Estimates from a network trained on simulations (not first-principles results).

ML-r2SCAN+U predicts that rhombohedral ZnMnTi2O6 (R3, #146) has a phonon free energy at 50 K of 66.9 meV per atom.

ML-r²SCAN gives orthorhombic Y2HfO5 (Pnma, #62) a phonon free energy at 50 K of 62.1 meV per atom.

ML-r²SCAN gives B2 HoZn a phonon free energy at 50 K of 17.4 meV per atom.

ML-r²SCAN gives monoclinic GaVO4 (C2/m, #12) a phonon free energy at 50 K of 75.8 meV per atom.

ML-r²SCAN predicts that AgMnCrS4 (Imma) has a phonon free energy at 50 K of 41.7 meV per atom.

ML-r²SCAN predicts that tetragonal ordered LiLaSe1.75S0.25 (I4/mmm, #139) has a phonon free energy at 50 K of 27.8 meV per atom.

ML-r²SCAN predicts that rhombohedral Ca2Ti3O8 (R-3m, #166) has a phonon free energy at 50 K of 68.2 meV per atom.

ML-r2SCAN+U predicts that orthorhombic Zn3(BO3)2 (Pnnm, #58) has a phonon free energy at 50 K of 89.4 meV per atom.

ML-r²SCAN predicts that hexagonal ScPt4In4 (P63/mmc, #194) has a phonon free energy at 50 K of 21.4 meV per atom.

ML-r²SCAN predicts that orthorhombic CaAg6Ge4AsF22 (Cmcm, #63) has a phonon free energy at 50 K of 45.2 meV per atom.

ML-r²SCAN gives cubic V3Hf (Pm-3n, #223) a phonon free energy at 50 K of 30.0 meV per atom.

ML-r²SCAN predicts that hexagonal Sb3NC3 (P63cm, #185) has a phonon free energy at 50 K of 78.7 meV per atom.